Ta2NbO7Cl in Cmmm; ML-HSE06 hybrid DFT; optical polarizability: 21.1 Å³ per formula unit
orthorhombic Ca₃Bi₄O₉ in Cmm2; ML-HSE06 hybrid DFT; optical polarizability: 35.1 Å³ per formula unit
orthorhombic FeBeSe₂ in Pmc2₁; ML-HSE06 hybrid DFT; optical polarizability: 12.0 Å³ per formula unit
trigonal HgSGe in P3m1; ML-r2SCAN and r2SCAN+rVV10; optical polarizability: 14.0 Å³ per formula unit